Compound & Symmetry & Theory & Result \\
\hline
C14H9TlN2O10 & P-1 & ML-r2SCAN+rVV10 & hole mass 9.6 m_0 \\
Rb$_{4}$NpNi$_{2}$P$_{3}$O$_{14}$ & C2/m, monoclinic & ML-DFT-r2SCAN & hole mass 22.1 m_0 \\
BaLu$_{2}$Hf$_{4}$S$_{12}$ & P-1, triclinic & ML-r2SCAN+rVV10 & hole mass 0.96 m_0 \\
Sr$_{4}$Ga$_{4}$FeSeO$_{12}$ & P2$_{1}$2$_{1}$2, orthorhombic & ML-r2SCAN+U & hole mass 8.7 m_0 \\
Cu$_{2}$Ge$_{3}$Cr$_{3}$O$_{16}$ & Cm, monoclinic & ML-r2SCAN+U & hole mass 6.0 m_0 \\
ZnCrTeO$_{6}$ & P-31c, trigonal & ML-DFT-r2SCAN & hole mass 4.6 m_0 \\
Cs2S & Imma & ML-r2SCAN+rVV10 & hole mass 2.13 m_0 \\
Li3AuSe2 & Ibam & ML-DFT-r2SCAN & hole mass 0.67 m_0 \\
BaTm$_{2}$NiO$_{5}$ & Pnma, orthorhombic & ML-r2SCAN+U & hole mass 3.6 m_0 \\
calcium zinc oxysulfide & Pna2$_{1}$, orthorhombic & ML-DFT-r2SCAN & hole mass 1.40 m_0 \\
Ge$_{22}$H$_{26}$HgN$_{8}$O$_{6}$ & P-1, triclinic & ML-r2SCAN+rVV10 & hole mass 3.13 m_0 \\
CaLaHfO$_{4}$Cl & P2$_{1}$/c, monoclinic & ML-r2SCAN+rVV10, averaged at 300 K & average hole effective mass 3.15 m_0 \\